Machine-learning estimates, not calculations

rhombohedral lanthanum aluminium oxide, complex formed by a substitutional nitrogen impurity at the oxygen site and a substitutional zinc impurity at the lanthanum site
functional: ML-estimated hybrid DFT (HSE06)
remark: shallow levels aren't counted
transition level above valence band (-2/-4): 5.27 eV